{"formula": "Fd-3m MgSc2S4(110) on I41/amd HfSiO4(101)", "xc": "ML-r2SCAN+rVV10 with HSE06 band edges", "valence band lineup (MgSc2S4 measured from HfSiO4) [eV]": 1.9}
{"formula": "Ga(SO4)F", "sg": "C2/c", "xc": "ML-r2SCAN meta-GGA", "conduction-band effective mass [m_0]": 0.5}
{"formula": "garnet-type Ca3Rh2Ge3O12", "case": "neutral missing Ca atom, Ca-rich limit", "xc": "ML-r2SCAN meta-GGA", "E_f [eV]": 8.2}
{"formula": "crystalline Nb3Ru on amorphous ZrO2", "xc": "ML-r2SCAN meta-GGA", "remark": "a learned potential made the glass; this method failed a lab check", "effective work function [eV]": 3.8}
{"formula": "trigonal Li5I4Cl", "sg": "P3m1", "xc": "ML-r2SCAN meta-GGA", "hole effective mass [m_0]": 1.9}
{"formula": "2L-GaGeS3", "xc": "ML-r2SCAN+rVV10", "remark": "this method failed a lab check", "ideal work of separation [J/m^2]": 0.25}
{"formula": "rhombohedral ScZrNb2N4", "sg": "R3m", "xc": "ML-r2SCAN meta-GGA", "K_0 [GPa]": 277}
{"formula": "orthorhombic Ge2O3", "sg": "Iba2", "xc": "ML-r2SCAN+rVV10", "predicted band gap [eV]": 3.0}
{"formula": "cubic NiRh2Te4", "sg": "Fd-3m", "case": "(310) surface plane", "xc": "ML-r2SCAN meta-GGA", "workfunction [eV]": 4.8}
{"formula": "orthorhombic Ti4Si2C", "sg": "Pbam", "case": "(111) surface plane", "xc": "ML-r2SCAN meta-GGA", "surface energy [J/m^2]": 2.3}
{"formula": "amorphous Zn89Ta11 oxide", "xc": "ML-r2SCAN+rVV10", "remark": "a learned potential made the glass", "formation energy per atom [eV per atom]": -1.8}
{"formula": "a-Sn22.5Ge4.5Zr3.8Zn3.8O65.4", "xc": "ML-r2SCAN meta-GGA", "remark": "a learned potential made the glass", "ε_s": 15}
{"formula": "hexagonal Cs4BrCl3", "sg": "P6_522", "xc": "ML-r2SCAN+rVV10", "predicted band gap [eV]": 5.1}
{"formula": "orthorhombic Tl2HfO3", "sg": "Pnma", "xc": "ML-HSE06 hybrid DFT", "predicted band gap [eV]": 2.6}
{"formula": "Gd3N2Se", "sg": "P-3m1", "xc": "ML-r2SCAN meta-GGA", "K_0 [GPa]": 122}
{"formula": "a-Ge25.5Zr4.4Y4.1O66", "xc": "ML-r2SCAN meta-GGA", "remark": "a learned potential made the glass", "ε_s": 10}
{"formula": "PtBi2/Si(100) interface", "xc": "ML-r2SCAN with HSE06 band edges", "remark": "this method failed a lab check", "n-type Schottky barrier [eV]": 0.7}
{"formula": "Hf2Mo2N", "sg": "P4/nmm", "xc": "ML-r2SCAN meta-GGA", "formation enthalpy [eV per atom]": -0.9}
{"formula": "In0.9375Al0.0625As0.625P0.375/Al0.9375Ga0.0625As0.6875Sb0.3125 heterojunction on a (001) InP substrate", "xc": "ML-HSE06 + spin-orbit coupling", "remark": "this method failed a lab check", "valence band lineup (In0.9375Al0.0625As0.625P0.375 measured from Al0.9375Ga0.0625As0.6875Sb0.3125) [eV]": 0.0}
{"formula": "tetragonal Ta40Nb3Ru10N2", "sg": "P4/mmm", "xc": "ML-r2SCAN meta-GGA", "plasma frequency [eV]": 4.3}
{"formula": "orthorhombic RbRh2GeAs", "sg": "Cmcm", "xc": "ML-r2SCAN meta-GGA", "K_0 [GPa]": 48}
{"formula": "monoclinic Zr4VB6", "sg": "P2_1/c", "xc": "ML-r2SCAN meta-GGA", "plasma frequency [eV]": 3.0}
{"formula": "Na3Li8ZnCl13", "sg": "C222", "xc": "an ML model of an optimally tuned hybrid", "predicted band gap [eV]": 8.5}
{"formula": "rhombohedral La3Rh8Au", "sg": "R-3m", "case": "(10-11) surface plane", "xc": "ML-r2SCAN meta-GGA", "workfunction [eV]": 3.0}
{"formula": "tetragonal Li6Mg2Sc2CrW", "sg": "I-4m2", "xc": "ML-r2SCAN meta-GGA", "plasma frequency [eV]": 2.8}
{"formula": "amorphous Si51Sc29Al20 oxide", "xc": "an ML model of a learned potential", "density (d) [g/cm3]": 2.7}
{"formula": "monoclinic Na3Mg3Zn2H13", "sg": "P2_1", "xc": "ML-r2SCAN meta-GGA", "shear modulus [GPa]": 24}
{"formula": "GaAs/Al0.625Ga0.375As0.9375P0.0625 heterojunction on a (001) Si substrate", "xc": "ML-HSE06 + spin-orbit coupling", "remark": "this method failed a lab check", "conduction band lineup (Al0.625Ga0.375As0.9375P0.0625 measured from GaAs) [eV]": 0.0}
{"formula": "TlBiS2(10-14) (R-3m) deposited on PbBi2S4(001) (Pnma)", "xc": "ML-r2SCAN+rVV10 with HSE06 band edges", "valence band lineup (TlBiS2 measured from PbBi2S4) [eV]": 1.0}
{"formula": "a-Si28.8Y5.3Lu1.4O58N6.4", "xc": "an ML model of a learned potential", "density (d) [g/cm3]": 2.9}
{"formula": "orthorhombic MgZr2Ni", "sg": "Cmcm", "case": "(010) surface plane", "xc": "ML-RPBE", "adsorption energy of atomic hydrogen at the GGA-RPBE level [eV]": -0.7}
{"formula": "Au3Cu on GaN(10-10)", "xc": "ML-r2SCAN meta-GGA", "energy per unit interface area [J/m^2]": 1.5}